Machine-learning estimates, not calculations

Task: estimate the ML-predicted HSE06 result for Ge occupying one La site adjacent to Te on the O sublattice in A-type La2O3 (remark: shallow levels aren't counted).
Answer: ε(-1/-3) referenced to the valence band edge 4.46 eV

Task: estimate the surrogate HSE06 result for Ta occupying one Al site as a nearest neighbour of the N-on-O substitution in α-Al2O3 (remark: shallow levels aren't counted).
Answer: +3/+2 thermodynamic level (from VBM) 0.55 eV

Task: estimate the ML-HSE06 result for the first-neighbour pair formed by W at a site normally held by Ga and As at a site normally held by Zn in InGaZnO4 (P2/m) (an ordered alloy) (remark: shallow levels aren't counted).
Answer: ε(+3/+2) above the valence band maximum 2.25 eV

Task: estimate the surrogate HSE06 result for a complex of a Ga_Al substitution and a H interstitial in wurtzite AlN (remark: shallow levels aren't counted).
Answer: transition level above valence band (+1/-1) 3.28 eV

Q: What does estimated HSE06 give for an interstitial Mn atom and Li substituting for Zn side by side in wurtzite ZnO (remark: shallow levels aren't counted)?
A: The location of ε(+3/+2) above the valence band edge is 0.63 eV.

Q: What does ML-predicted HSE06 give for a complex of a Si_Hf substitution and interstitial beryllium in monoclinic HfO2 (remark: shallow levels aren't counted)?
A: The 0/-1 ionization level above the VBM is 5.12 eV.

Task: estimate the ML-estimated HSE06 result for K on Ga's site next to Sn on Ga's site in β-Ga2O3 (remark: shallow levels aren't counted).
Answer: +1/0 level, VBM-referenced 1.13 eV

Task: estimate the surrogate HSE06 result for substitutional Zn on the Hf sublattice beside an Al atom occupying a Zr site in Hf0.5Zr0.5O2 in hafnia's polar orthorhombic form, with Hf and Zr in alternate (001) planes (remark: shallow levels aren't counted).
Answer: -1/-3 level, VBM-referenced 1.67 eV

Q: What does ML-predicted HSE06 give for the Ag_Si-Be_Si pair in α-quartz SiO2 (remark: shallow levels aren't counted)?
A: The thermodynamic charge transition level (-2/-3) from the valence band is 4.42 eV.

Task: estimate the surrogate HSE06 result for the 1NN complex of the Pt-on-Si substitution with one Te atom in place of a host Si atom in zinc-blende SiC (remark: shallow levels aren't counted).
Answer: ε(+1/0) above the valence band maximum 1.3 eV

Task: estimate the estimated HSE06 result for a Cu_i interstitial paired with interstitial N in silicon (remark: shallow levels aren't counted).
Answer: transition level above valence band (+1/0) 0.14 eV

Q: What does ML-HSE06 give for F on S's site next to Si on S's site in 2H-MoS2 (remark: shallow levels aren't counted)?
A: The location of ε(+1/0) above the valence band edge is 0.24 eV.

Q: What does estimated HSE06 give for a nearest-neighbor pair of a nickel interstitial and calcium at a magnesium site in MgO (Fm-3m) (remark: shallow levels aren't counted)?
A: The +1/0 level relative to the VBM is 4.05 eV.

Q: What does ML-predicted HSE06 give for the Cl_N-V_N pair in wurtzite GaN (remark: shallow levels aren't counted)?
A: The transition level above valence band (+3/+2) is 1.97 eV.

Task: estimate the ML-HSE06 result for the P_Si-Ta_Si pair in zircon, ZrSiO4 (remark: shallow levels aren't counted).
Answer: transition level for 0/-2 relative to the VBM 5.7 eV

Task: estimate the ML-estimated HSE06 result for a complex of Nb substituting for Hf and Sn substituting for Hf in hafnon (HfSiO4) (remark: shallow levels aren't counted).
Answer: transition level above valence band (-2/-3) 5.76 eV